Estimates, from a fitted model

# ML-estimated elastic constant C12 [gigapascals]; ML-estimated heat of formation [eV/atom]; ML-estimated thermal conductivity [W/(m K)]
BrLi4O12V3, 30 -2.09 1.90
BMo5Sb2, 140 -0.14 21.0
Fe3P0.96As0.04, 140 -0.35 5.8
SiI3.98Br0.02, 4.9 -0.42 0.68
Sn-Pd compound Sn7Pd3, 63 -0.44 25.2
CNi2O2Y, 120 -1.53 13.1
rubidium silver bismuth chloride, 21 -1.48 0.433
Mg0.98Cu0.02O, 100 -3.06 26.9